Neither calculated nor measured, every value below is a machine-learned model's estimate of what the named method would find. Some random noise has been added.

Estimated energy of segregation (dopant at the optimal interface site minus dopant in the semiconductor) for one Mo atom in an interstitial position at the plane of contact between a-SiO<sub>1.22</sub>N<sub>0.52</sub> and Si (001) (remark: an idealized interface; a learned potential made the glass) (ML-estimated r2SCAN meta-GGA): 0.2 eV.
Next is In on the Si sublattice sitting between the Yb film and the Si (001) surface (remark: an idealized interface), where ML-estimated r2SCAN meta-GGA puts the best-site segregation energy at about -1.3 eV.
Our ML-estimated r2SCAN meta-GGA estimate of the segregation energy (dopant energy at the best interface site minus that inside the semiconductor) for the Be-on-Ge substitution at the plane of contact between CoSi and Ge (001) (remark: an idealized interface) is about -0.8 eV.
ML-estimated r2SCAN meta-GGA puts the segregation energy per atom (most stable interface position minus a position inside the semiconductor) for Se on the Ge sublattice at the TiGe<sub>2</sub>/Ge (111) interface (remark: an idealized interface) at -3.0 eV.
Our ML-estimated r2SCAN meta-GGA estimate of the interfacial dopant segregation energy for Ge substituting for Si at the junction of Pt<sub>5</sub>Ga<sub>3</sub> and Si (001) (remark: an idealized interface) is -0.27 eV.
[ML-estimated r2SCAN meta-GGA] The segregation energy (best interface site versus semiconductor bulk, negative values favour pile-up) for Nb (bcc) on SiGe (110) with an interstitial Zn atom at the interface (remark: an idealized interface) is -3.04 eV.
